Estimates for ideal, clean interfaces

We ran estimated r2SCAN+rVV10 on Re(0001) on PtSi(111) (MnP structure) (remark: this method has passed no lab check, and failed one on pairs that react) and found that its ideal work of separation (W_sep) is 3.51 J m-2.
We ran estimated r2SCAN+rVV10 on Ca₂GeO₄(010) (Pnma) grown on CoCr₂O₄(111) (Fd-3m) and found that its separation work is 1.87 J m-2.
We ran estimated r2SCAN+rVV10 on Pnma Mg2SiO4(100) on Pmn21 Cu2CdSiS4(110) and found that its separation work is 0.64 J m-2.
When InBi(102) (P4/nmm) grown on MoP(0001) (P-6m2) is calculated with estimated r2SCAN+rVV10, the separation work is 2.83 J m-2.